Predictions of a model fitted to DFT for possibly hypothetical materials (not simulated directly)

Within ML-r2SCAN+rVV10, a-Al35.8Zr3.5O60.7 (remark: a learned potential made the glass) is found to have a Young's modulus E of 160 GPa.
Within ML-r2SCAN+rVV10 with HSE06 band edges, a Pd3B(001) contact on aluminum arsenate (0001) (remark: this method failed a lab check) is found to have a φBn of 1.6 eV.